# Learned estimates of DFT results for possibly hypothetical materials

With ML-r²SCAN, we obtain for ordered Sr₀.₅Ca₀.₅PdZn (space group P6̄m2) a ħω_p of 5.08 eV.
Calculations on the (112) TiPdPtZn surface (space group I4̄m2) with ML-r²SCAN yield a work function Φ of 4.54 eV.
Calculations on the (001) F₂₈H₂₆O₄As₈S₁₄ surface (space group P1̄) with ML-r²SCAN+rVV10 yield a surface energy γ of 0.15 J/m2.
Calculations on FrCsGa₂Te₃S₃O₁₆ (space group Pmmn) with ML-r²SCAN yield a low-frequency dielectric constant of 9.5.
With ML-HSE06, on the structure from r²SCAN, we obtain for rubidium dihydrogen orthophosphate (space group P2₁/m) a high-frequency dielectric constant (HSE06) of 2.20.
Calculations on CaHgBi2O4F2 (space group P-1) with ML-r²SCAN yield a hole effective mass of 3.4 m_0.
With an ML model of the study of a defect (r²SCAN, against HSE06's band edges), we obtain for interstitial P in BiTaO4 (space group P-1) (remark: further charges may be stable) an E_form (mid-gap Fermi level, growth conditions favoring the defect) of 2.14 eV.
Calculations on ScAl₇O₁₂ (space group Pc) with ML-r²SCAN yield a K0 of 239 GPa.
Calculations on Fm-3m LiF(100) on Fm-3m NaF(100), fit 2 with ML-r²SCAN+rVV10 with HSE06 band edges yield a valence band step from NaF to LiF of -0.61 eV.
Calculations on Sr₃Cu₂Si₂ (space group C2/m) with ML-r²SCAN yield a heat of formation of -0.31 eV/atom.
Calculations on Fm-3m SrSe(100) on Pmn21 Ag3PS4(100) with ML-r²SCAN+rVV10 (remark: this method failed a lab check) yield an ideal work of separation of 0.56 J/m2.
With ML-r²SCAN+rVV10 with HSE06 band edges, we obtain for the ZrSiTe–1L-Sb₂Te₃ interface (remark: this method failed a lab check) an n-type barrier height of 0.39 eV.